{"formula": "bct In(110)/rhombohedral NaRhO2(10-14)", "xc": "ML-r2SCAN+rVV10", "remark": "this method failed a lab check", "ideal work of separation [J m-2]": 1.37}
{"formula": "CdS0.375Se0.5625Te0.0625/Cd0.1875Mg0.8125Se0.9375Te0.0625 heterojunction, strained to ZnTe (001)", "xc": "ML-HSE06 + spin-orbit coupling", "remark": "this method failed a lab check", "conduction band offset (Cd0.1875Mg0.8125Se0.9375Te0.0625 relative to CdS0.375Se0.5625Te0.0625) [eV]": 0.93}
{"formula": "Mg3NbFePtRh4", "sg": "P-6m2, #187", "xc": "ML-r2SCAN meta-GGA", "estimated band-gap energy [eV]": 0.00}
{"formula": "OsGe", "sg": "Pnma, #62", "xc": "ML-r2SCAN meta-GGA", "Drude plasma energy ħΩ_p [eV]": 3.64}
{"formula": "CdZn4Ge2O8(O2)", "sg": "C222_1, #20", "xc": "ML-r2SCAN meta-GGA", "bulk modulus K [GPa]": 109}
{"formula": "ZnCd2Se3", "sg": "Cc, #9", "case": "Cd_i defect, at the allowed chemical potentials that minimize its formation energy", "xc": "ML-r2SCAN+rVV10 with HSE06 band edges", "remark": "further charges may be stable", "defect formation energy E^f for a mid-gap Fermi level [eV]": 1.06}
{"formula": "TcBe16Sn8Ge7As32", "sg": "P-4, #81", "xc": "ML-HSE06 hybrid DFT", "estimated band-gap energy [eV]": 0.88}
{"formula": "amorphous Mg0.77Nb0.18Zn0.05Ox", "xc": "ML-r2SCAN meta-GGA", "remark": "a learned potential made the glass", "static k value": 13.8}